Estimates from a network trained on simulations for materials that may not exist

Task: estimate the ML-r2SCAN with HSE06 band edges result for Ni on Sr's site in Sr2GeH18C16 (space group P21/c) (remark: further charges may be stable).
Answer: transition level above valence band (0/-1) 2.90 eV

Q: What does ML-DFT (r2SCAN) give for the intermetallic TaVW4Mo2(1 1 2) surface (space group P-4m2)?
A: The work function is 4.67 eV.